Surrogate-model predictions

| crystal | symmetry | system | theory | remark | result |
|---|---|---|---|---|---|
| HfO2 | Pca21 | Y on Hf's site next to interstitial vanadium (V, which isn't a vacancy) | ML-predicted HSE06 | shallow levels aren't counted | double donor level (+2/+1) above Ev 2.74 eV |
| 4H-silicon carbide | - | complex formed by Re substituting for Si and an interstitial H atom | ML-predicted HSE06 | - | binding energy of the complex for EF = Ev + Eg/2 (positive if bound) 1.2 eV |